Estimated by a model fitted to DFT

Formula, Space group, System, Method, Remark, Result
HfSiO4, I41/amd, Si vacancy beside substitutional Sr on the Hf sublattice, surrogate HSE06, shallow levels aren't counted, position of the -1/-2 level above the VBM 1.67 eV
wurtzite ZnO, -, Mg_Zn-P_Zn complex, surrogate HSE06, shallow levels aren't counted, (+3/+1) level measured from the valence band maximum 1.74 eV
wurtzite GaN, -, Nb_Ga substitutional defect in the first coordination shell of the Ca_Ga substitutional defect, surrogate HSE06, shallow levels aren't counted, location of ε(+1/0) above the valence band edge 2.61 eV
polar orthorhombic HfO2, Pca21, Cu-on-Hf substitution directly beside a single Na atom replacing Hf, surrogate HSE06, shallow levels aren't counted, E(-2/-3) − E_VBM 2 eV
zinc-blende ZnSe, -, Al on the Zn sublattice as a nearest neighbour of Ag substituting for Zn, estimated HSE06, shallow levels aren't counted, location of ε(+1/0) above the valence band edge 0.12 eV
3C-SiC, F-43m, Ga on Si's site next to Sn on C's site, ML-HSE06, shallow levels aren't counted, 0/-1 charge-state transition energy above the VBM 1.59 eV
cubic Sc2O3, Ia-3, Re on the Sc site paired with a Cu atom at an interstitial site, surrogate HSE06, shallow levels aren't counted, "0/-1 level, VBM-referenced 4.84 eV"
alpha-quartz SiO2, P3221, Be interstitial as a nearest neighbour of the P-on-O substitution, estimated HSE06, shallow levels aren't counted, location of ε(+2/+1) above the valence band edge 1.27 eV
zinc-blende GaP, F-43m, 1NN complex of Zr at a site normally held by Ga with one C atom in an interstitial position, ML-HSE06, shallow levels aren't counted, transition level above valence band (+1/0) 0.95 eV
α-Al2O3, -, nearest-neighbour configuration of interstitial Cu and Sn substituting for Al, ML-predicted HSE06, shallow levels aren't counted, thermodynamic charge transition level (+2/0) from the valence band 5.12 eV
cubic Y2O3, Ia-3, F on the O sublattice directly beside the Cl_O substitutional defect, ML-estimated HSE06, shallow levels aren't counted, E(0/-1) − E_VBM 5.3 eV
"Hf0.5Zr0.5O2 in hafnia's polar orthorhombic form, with Hf and Zr in alternate (001) planes", -, nearest-neighbour pair of Ag substituting for Zr and a single Li atom replacing Hf, ML-predicted HSE06, shallow levels aren't counted, transition level above valence band (0/-1) 0.96 eV